According to ML-r2SCANh, Ba12Zn4Ti15ZrO48 in Cm, #8 has a predicted E_g of 3.7 eV. At the ML-r2SCAN+rVV10 with HSE06 band edges level, AuSn(10-11) on a tetragonal PbTiO3(100) substrate (remark: this method failed a lab check) shows a φ_Bn of 0.6 eV. According to ML-r2SCAN with hybrid band edges, the Ba0.8Sc0.2O1.2–GaAs interface (remark: a learned potential made the glass; this method failed a lab check) has a conduction band offset (barrier for electrons) of 1.4 eV. According to an ML model of a dielectric-dependent hybrid with spin–orbit coupling, the junction between KNbO3 and Ba0.5Pb0.5Sn0.25Ti0.75O3 (substrate: KTa0.5Nb0.5O3(001)) (remark: this method failed a lab check) has a band offset VBM(KNbO3) − VBM(Ba0.5Pb0.5Sn0.25Ti0.75O3) of -0.5 eV.